Estimated by a model fitted to DFT

1. monoclinic HfO2 (P21/c), complex of Ca at a Hf site and substitutional Ca on the Hf sublattice: ML-estimated HSE06 (remark: shallow levels aren't counted) E_C − ε(+1/0) 5.35 eV
2. ZrSiO4, Ta atom at an interstitial site in charge state 0, zircon-type: surrogate HSE06 migration barrier 0.66 eV
3. 4H-SiC, vacancy of C next to interstitial K: ML-predicted HSE06 (remark: shallow levels aren't counted) 0/-1 transition level relative to the CBM (downward) 0.97 eV
4. diamond, S on C's site next to interstitial Cu: ML-estimated HSE06 pair binding energy at total charge +3 -2.4 eV
5. ZrO2 (P42/nmc), Na interstitial, q = +1, tetragonal: ML-predicted HSE06 migration barrier 2.11 eV
6. wurtzite GaN, S at a N site next to an extra, interstitial Be atom: ML-predicted HSE06 pair binding energy for a Fermi level at mid-gap -1.13 eV
7. α-Al2O3 (R-3c), Be on the Al sublattice immediately neighbouring the W_Al substitutional defect: ML-HSE06 (remark: shallow levels aren't counted) ε(+1/0) above the valence band maximum 3.95 eV
8. zinc-blende GaAs, Te on As's site next to interstitial Co: ML-estimated HSE06 (remark: shallow levels aren't counted) transition level for +2/0 relative to the VBM 1.28 eV
9. SiGe, ordered as zinc blende (the real alloy is random), H occupying one Si site and substitutional As on the Si site on neighbouring sites: ML-HSE06 (remark: shallow levels aren't counted) location of ε(0/-1) above the valence band edge 0.16 eV
10. β-Ga2O3, first-neighbour pair formed by K on the Ga sublattice and a single O interstitial: ML-predicted HSE06 binding energy of the neutral pair 1.67 eV
11. molybdenite (MoS2) (P63/mmc), nearest-neighbour configuration of the Re_Mo substitutional defect and W substituting for Mo: ML-HSE06 pair binding energy at total charge 0 -0.17 eV
12. wurtzite AlN (P63mc), nearest-neighbour configuration of La occupying one Al site and substitutional Mn on the Al site: estimated HSE06 (remark: shallow levels aren't counted) transition level above valence band (+1/0) 1.36 eV
13. zinc-blende CdTe, N replacing a Te atom next to Nb on the Cd site: ML-estimated HSE06 neutral-state association energy 1.92 eV
14. β-Si3N4, nearest-neighbour configuration of Y on the Si sublattice and the Mg_Si substitutional defect: ML-predicted HSE06 fixed-charge binding energy (q = -2) -0.07 eV
15. BN (F-43m), nearest-neighbor pair of a W_B substitution and C substituting for B: ML-HSE06 association energy for C_B(-1) + W_B(0) → C_B–W_B(-1) 1.96 eV
16. ZB InP, extra H atom between lattice sites with W substituting for In as its nearest neighbour: surrogate HSE06 E_B (neutral) 1.1 eV